Predictions of a model fitted to DFT for known or invented materials.

We ran ML-DFT-r2SCAN on amorphous SiO$_{2}$/HfO$_{2}$ with a mixed-oxide dipole layer (75% Sn, 25% La) (remark: a learned potential made the glass; this method failed a lab check; the HfO2 is largely crystalline) and found that its threshold shift is -0.196 V. We ran ML-DFT-r2SCAN on amorphous SiO$_{2}$/HfO$_{2}$ with a mixed-oxide dipole layer (75% Rb, 25% P) (remark: a learned potential made the glass; this method failed a lab check; the HfO2 is largely crystalline) and found that its threshold shift is -1.677 V. When amorphous SiO$_{2}$/HfO$_{2}$ with a mixed-oxide dipole layer (75% Pm, 25% Ga) is calculated with ML-DFT-r2SCAN (remark: a learned potential made the glass; this method failed a lab check; the HfO2 is largely crystalline), the threshold shift is -0.436 V. We ran ML-DFT-r2SCAN on amorphous SiO$_{2}$/HfO$_{2}$ with a mixed-oxide dipole layer (75% Ta, 25% Be) (remark: a learned potential made the glass; this method failed a lab check; the HfO2 is largely crystalline) and found that its threshold shift is -0.067 V. When amorphous SiO2/HfO2 with an oxide layer of W, at 3.6×10¹⁴ cations/cm² is calculated with ML-DFT-r2SCAN (remark: a learned potential made the glass; this method failed a lab check; the HfO2 is largely crystalline), the threshold shift is -0.222 V. We ran ML-DFT-r2SCAN on amorphous SiO$_{2}$/HfO$_{2}$ with a mixed-oxide dipole layer (75% Gd, 25% Nb) (remark: a learned potential made the glass; this method failed a lab check; the HfO2 is largely crystalline) and found that its threshold shift is -0.305 V. When amorphous SiO$_{2}$/HfO$_{2}$ with a mixed-oxide dipole layer (75% Ti, 25% Nb) is calculated with ML-DFT-r2SCAN (remark: a learned potential made the glass; this method failed a lab check; the HfO2 is largely crystalline), the threshold shift is -0.121 V. We ran ML-DFT-r2SCAN on amorphous SiO$_{2}$/HfO$_{2}$ with a mixed-oxide dipole layer (75% Sc, 25% Ra) (remark: a learned potential made the glass; this method failed a lab check; the HfO2 is largely crystalline) and found that its threshold shift is -0.479 V. We ran ML-DFT-r2SCAN on amorphous SiO$_{2}$/HfO$_{2}$ with a mixed-oxide dipole layer (75% Ga, 25% Li) (remark: a learned potential made the glass; this method failed a lab check; the HfO2 is largely crystalline) and found that its threshold shift is -0.296 V. When amorphous SiO2/HfO2 with an oxide layer of 75% Dy and 25% Hg is calculated with ML-DFT-r2SCAN (remark: a learned potential made the glass; this method failed a lab check; the HfO2 is largely crystalline), the threshold shift is -0.661 V. We ran ML-DFT-r2SCAN on amorphous SiO2/HfO2 with an oxide layer of 50% B and 50% Tc (remark: a learned potential made the glass; this method failed a lab check; the HfO2 is largely crystalline) and found that its threshold shift is -0.251 V. We ran ML-DFT-r2SCAN on amorphous SiO$_{2}$/HfO$_{2}$ with a mixed-oxide dipole layer (75% Cs, 25% Nb) (remark: a learned potential made the glass; this method failed a lab check; the HfO2 is largely crystalline) and found that its threshold shift is -1.732 V.